| formula | space group | functional | estimated band gap [eV] |
|---|---|---|---|
| CrZr6Cl12 | R-3 | ML-hybrid DFT (HSE06) | 1.56 |